Output of a DFT surrogate (not calculations)

* glassy Ga<sub>33</sub>S<sub>44</sub>Si<sub>23</sub>: ML-r²SCAN+D3 (remark: a learned potential made the glass) predicted gap without tail states 1.9 eV
* Sr<sub>2</sub>Cu<sub>2</sub>TeSF<sub>2</sub> (P4mm, #99): ML-r2SCAN effective mass of electrons 0.4 m0
* glassy Al<sub>2</sub>O<sub>3</sub>/La<sub>2</sub>O<sub>3</sub>-doped TiO<sub>2</sub> (13 mol% Al<sub>2</sub>O<sub>3</sub> and 5.3 mol% La<sub>2</sub>O<sub>3</sub>): ML-r²SCAN with HSE06's shift (remark: a learned potential made the glass; this method failed a lab check) predicted E<sub>g</sub> (Tauc) 4.2 eV
* TlTbS<sub>2</sub> (R-3m, #166), interstitial H atom (H<sub>i</sub>): an ML model of the study of a defect (r²SCAN+rVV10, against HSE06's band edges) (remark: further charges may be stable) formation energy of the defect with the Fermi level at mid-gap, under growth conditions that favour it 1.6 eV
* BaRaTiSnO<sub>6</sub> (P2/c, #13): ML-PBE0 enthalpy of formation -2.7 eV per atom
* Li<sub>5</sub>GaS<sub>4</sub> (P2<sub>1</sub>/m, #11): ML-r²SCAN+rVV10 (remark: without LO-TO splitting) highest phonon wavenumber at q = 0 (without LO–TO splitting) 452 cm⁻¹
* BaHf<sub>0.5</sub>Ti<sub>0.5</sub>O<sub>3</sub>/BaHf<sub>0.5</sub>Sn<sub>0.5</sub>O<sub>3</sub> heterostructure on PbHf<sub>0.25</sub>Ti<sub>0.75</sub>O<sub>3</sub>(001): an ML model of a dielectric-dependent hybrid+SOC (remark: this method failed a lab check) valence band offset E<sub>v</sub>(BaHf<sub>0.5</sub>Ti<sub>0.5</sub>O<sub>3</sub>) − E<sub>v</sub>(BaHf<sub>0.5</sub>Sn<sub>0.5</sub>O<sub>3</sub>) 0.4 eV
* MnNb<sub>21</sub>CrP<sub>14</sub> (P-4, #81), (112) face: ML-r²SCAN+rVV10 surface energy γ 2.3 J m⁻²
* B impurity in Au at T = 650 K: ML-r2SCAN GB segregation free energy -0.2 eV
* glassy As<sub>17</sub>Si<sub>31</sub>Te<sub>52</sub>: an ML model of a learned potential mass density 4.4 g/cm^3
* LiV2O3(OH) (P21/m): ML-r2SCAN predicted bandgap 0.7 eV
* Be<sub>3</sub>Cd<sub>2</sub>Ge<sub>5</sub>P<sub>10</sub> (R3, #146): ML-r²SCAN+rVV10 effective mass of electrons 0.5 m0